Estimates for ideal, clean interfaces

According to ML-r2SCAN+rVV10, Cu₃Au (100) on top of Ni (100) has a work of separation of 3.99 J/m². According to ML-r2SCAN+rVV10, Pm (0001) on top of Mo₃B₂ (110) has a work of separation of 3.84 J/m². At the ML-r2SCAN+rVV10 level, Pm-3m YAg(110) on Pa-3 PtAs2(100) (remark: this method failed a lab check: work of separation) shows a work of separation of 2.63 J/m². At the ML-r2SCAN+rVV10 level, Ti₂N (110) on top of Mo₂C (101) shows a work of separation of 6.03 J/m². According to ML-r2SCAN+rVV10, Ba₂Nb₅O₉ (001) on top of MoC (101̄0) has a work of separation of 3.11 J/m². At the ML-r2SCAN+rVV10 level, Pm-3m Sc3InN(110) on Cmcm FeAl6(001) shows a work of separation of 2.42 J/m². At the ML-r2SCAN+rVV10 level, Ti₂O₃ (0001) on top of YH₂ (111) shows a work of separation of 1.34 J/m². According to ML-r2SCAN+rVV10, Pm-3m BaNbO3(100) on Pnma SrZrO3(010) (remark: this method failed a lab check: work of separation) has a work of separation of 2.86 J/m². At the ML-r2SCAN+rVV10 level, P63/mmc Sr(0001) on F-43m GaSb(110) (remark: this method failed a lab check: work of separation) shows a work of separation of 1.45 J/m². According to ML-r2SCAN+rVV10, Ir₂P (111) on top of HoRh (100) has a work of separation of 4.26 J/m². According to ML-r2SCAN+rVV10, Nb₂Se₉ (010) on top of Ba₃P₄ (110) has a work of separation of 0.99 J/m². At the ML-r2SCAN+rVV10 level, YB₄ (100) on top of Au (110) shows a work of separation of 3.05 J/m². According to ML-r2SCAN+rVV10, ScRh₃ (110) on top of Zr (0001) has a work of separation of 5.23 J/m². According to ML-r2SCAN+rVV10, NbP (001) on top of Zn₃Mo₂O₉ (001) (remark: this method failed a lab check: work of separation) has a work of separation of 2.53 J/m². At the ML-r2SCAN+rVV10 level, P-62m Pt2Ge(10-10) on Fm-3m Co(111) shows a work of separation of 3.64 J/m². At the ML-r2SCAN+rVV10 level, tetragonal HfO₂ (001) on top of BeSiN₂ (100) shows a work of separation of 2.42 J/m². According to ML-r2SCAN+rVV10, ZnGeAs₂ (101) on top of AgScO₂ (0001) has a work of separation of 1.9 J/m². At the ML-r2SCAN+rVV10 level, Pnma Co2Si(001) on P63/mmc Zr3Al3C5(0001) shows a work of separation of 3.07 J/m². At the ML-r2SCAN+rVV10 level, LaSe (100) on top of BaSe (100) (remark: this method failed a lab check: work of separation) shows a work of separation of 0.49 J/m². At the ML-r2SCAN+rVV10 level, monoclinic MoO₂ (100) on top of IrF₃ (101̄4) (remark: this method failed a lab check: work of separation) shows a work of separation of 2.49 J/m². At the ML-r2SCAN+rVV10 level, CoPt (001) on top of MgAu (111) shows a work of separation of 2.91 J/m². At the ML-r2SCAN+rVV10 level, MnPt (110) on top of Ta₂Ni (211) shows a work of separation of 4.58 J/m². At the ML-r2SCAN+rVV10 level, I4/mcm Hf2Si(001) on Fm-3m ZrN(100) shows a work of separation of 3.28 J/m². At the ML-r2SCAN+rVV10 level, RuGe (100) on top of SiC₂N₄ (100) shows a work of separation of 1.15 J/m². According to ML-r2SCAN+rVV10, Ir₃Si (101) on top of ErMg (111) has a work of separation of 4.4 J/m². According to ML-r2SCAN+rVV10, Ti₅Al₂C₃ (0001) on top of Hf₂Ge (211) has a work of separation of 3.85 J/m². At the ML-r2SCAN+rVV10 level, Pm-3m LaSn3(100) on Cmcm CrB(111) shows a work of separation of 2.37 J/m². According to ML-r2SCAN+rVV10, Fm-3m Co2MnAl(110) on I-42d CuInS2(110) (remark: this method failed a lab check: work of separation) has a work of separation of 1.82 J/m². According to ML-r2SCAN+rVV10, YZn (100) on top of MgAu (110) has a work of separation of 2.31 J/m². According to ML-r2SCAN+rVV10, PdCoO₂ (0001) on top of Ti₃InN (100) has a work of separation of 5.23 J/m². At the ML-r2SCAN+rVV10 level, Nb₅Te₄ (110) on top of YH₂ (111) shows a work of separation of 0.99 J/m². At the ML-r2SCAN+rVV10 level, Nb₄N₅ (001) on top of Sr₃GeO (010) (remark: this method failed a lab check: work of separation) shows a work of separation of 1.83 J/m².